Estimates for ideal, clean interfaces

Calculations on Ir3Si (001) (I4/mcm) on MnPd (001) (P4/mmm) with ML-predicted r2SCAN+rVV10 yield a work of separation W_sep of 4.68 J/m^2. Calculations on Y2BiO2 (101) (I4/mmm) on Co2FeAl (111) (Fm-3m) with ML-predicted r2SCAN+rVV10 yield a work of separation W_sep of 2.25 J/m^2. With ML-predicted r2SCAN+rVV10, we obtain for Fm-3m LiBr(110) on F-43m GaAs(110) a work of separation W_sep of 0.65 J/m^2. Calculations on P63/mmc YSF(10-10) on Fd-3m CoAl2O4(100) with ML-predicted r2SCAN+rVV10 yield a work of separation W_sep of 1.45 J/m^2. Calculations on Zr2Ni (110) (I4/mcm) on NbN (10-10) (P-6m2) with ML-predicted r2SCAN+rVV10 yield a work of separation W_sep of 3.66 J/m^2. Calculations on TmMg (100) (Pm-3m) on LaAlO3 (01-12) (R-3c) with ML-predicted r2SCAN+rVV10 (remark: this method failed a lab check: work of separation) yield a work of separation W_sep of 1.73 J/m^2. Calculations on Immm K2PtS2(011) on Pnma CaZrO3(010) with ML-predicted r2SCAN+rVV10 yield a work of separation W_sep of 0.51 J/m^2. With ML-predicted r2SCAN+rVV10, we obtain for Ba2ZrO4 (001) (I4/mmm) on Ba3MgNb2O9 (01-11) (P-3m1) a work of separation W_sep of 2.77 J/m^2. With ML-predicted r2SCAN+rVV10, we obtain for ScNi2 (111) (Fd-3m) on Nd2O2Se (0001) (P-3m1) (remark: this method failed a lab check: work of separation) a work of separation W_sep of 1.8 J/m^2. Calculations on Pnma Ir2Si(010) on R-3c InF3(10-14) with ML-predicted r2SCAN+rVV10 (remark: this method failed a lab check: work of separation) yield a work of separation W_sep of 1.41 J/m^2. With ML-predicted r2SCAN+rVV10, we obtain for F-43m SiC(110) on P-31m CdAs2O6(10-10) a work of separation W_sep of 2.99 J/m^2. Calculations on the N-terminated δ-MoN-structured MoN (11−20)/Pb (001) interface with ML-predicted r2SCAN+rVV10 (remark: this method has passed no lab check, and failed one on pairs that react) yield a work of separation W_sep of 0.67 J/m^2. Calculations on SrNbO3 (010) (Pnma) on LaAsTe (001) (Pnma) with ML-predicted r2SCAN+rVV10 (remark: this method failed a lab check: work of separation) yield a work of separation W_sep of 1.46 J/m^2. Calculations on YNi2 (110) (Fd-3m) on Sr3SnO (110) (Pm-3m) with ML-predicted r2SCAN+rVV10 yield a work of separation W_sep of 1.99 J/m^2. Calculations on Pd7Se4 (010) (P2_12_12) on Ga2Te5 (100) (I4/m) with ML-predicted r2SCAN+rVV10 (remark: this method failed a lab check: work of separation) yield a work of separation W_sep of 1.02 J/m^2. With ML-predicted r2SCAN+rVV10, we obtain for Fm-3m VH2(111) on Pm-3m RbCaF3(110) (remark: this method failed a lab check: work of separation) a work of separation W_sep of 0.66 J/m^2. With ML-predicted r2SCAN+rVV10, we obtain for YMg (100) (Pm-3m) on NbP (001) (I4_1md) a work of separation W_sep of 3.17 J/m^2. Calculations on NbP (101) (I4_1md) on HfTe2 (0001) (P-3m1) with ML-predicted r2SCAN+rVV10 yield a work of separation W_sep of 0.55 J/m^2. With ML-predicted r2SCAN+rVV10, we obtain for PdHg (110) (P4/mmm) on Co2MnGe (110) (Fm-3m) a work of separation W_sep of 2.61 J/m^2. Calculations on the N-terminated δ-MoN-structured MoN (11−20)/Sr (001) interface with ML-predicted r2SCAN+rVV10 (remark: this method has passed no lab check, and failed one on pairs that react) yield a work of separation W_sep of 2.12 J/m^2. Calculations on C2/m NbSb2(20-1) on R-3m As(0001) with ML-predicted r2SCAN+rVV10 yield a work of separation W_sep of 0.59 J/m^2. Calculations on 6H SiC(0001)B on Fddd Ag2SeO4(001) with ML-predicted r2SCAN+rVV10 yield a work of separation W_sep of 2.13 J/m^2. With ML-predicted r2SCAN+rVV10, we obtain for Ir (110) (Fm-3m) on AlSb (110) (F-43m) (remark: this method failed a lab check: work of separation) a work of separation W_sep of 3.4 J/m^2. Calculations on Fdd2 Ba3P4(010) on Fddd RuAl2(001) with ML-predicted r2SCAN+rVV10 yield a work of separation W_sep of 1.24 J/m^2. Calculations on NbGa3 (112) (I4/mmm) on AlTi4N3 (0001) (P6_3/mmc) with ML-predicted r2SCAN+rVV10 yield a work of separation W_sep of 4.12 J/m^2. Calculations on Ru5Si3 (010) (Pbam) on TlF (100) (Pbcm) with ML-predicted r2SCAN+rVV10 (remark: this method failed a lab check: work of separation) yield a work of separation W_sep of 0.73 J/m^2. With ML-predicted r2SCAN+rVV10, we obtain for Cmcm Zr3AlN(021) on P6/mmm MgB2(10-10) a work of separation W_sep of 4.86 J/m^2. With ML-predicted r2SCAN+rVV10, we obtain for NiAl (111) (Pm-3m) on YPd3 (100) (Pm-3m) a work of separation W_sep of 3.88 J/m^2. Calculations on the Sr-terminated orthorhombic perovskite-structured SrZrO3 (101)/CuAu (101) interface with ML-predicted r2SCAN+rVV10 (remark: this method failed a lab check: a work of adhesion's change between two substrates) yield a work of separation W_sep of 0.93 J/m^2. With ML-predicted r2SCAN+rVV10, we obtain for Li2CeP2 (0001) (P-3m1) on KLaTe2 (0001) (R-3m) a work of separation W_sep of 0.24 J/m^2. Calculations on HfC (100) (Fm-3m) on Ir3Si (001) (I4/mcm) with ML-predicted r2SCAN+rVV10 yield a work of separation W_sep of 3.79 J/m^2. Calculations on the molybdenum disilicide-structured MoSi2 (110)/NiAl (110) interface with ML-predicted r2SCAN+rVV10 (remark: this method has passed no lab check, and failed one on pairs that react) yield a work of separation W_sep of 3.36 J/m^2.